Estimates from a network trained on simulations for real and hypothetical materials (not calculations)

CaCO$_{3}$(10-14) [R-3c] grown on K$_{2}$PdCl$_{6}$(111) [Fm-3m] by ML-r²SCAN+rVV10 with HSE06 band edges -> conduction band lineup (CaCO$_{3}$ measured from K$_{2}$PdCl$_{6}$) 5.2 eV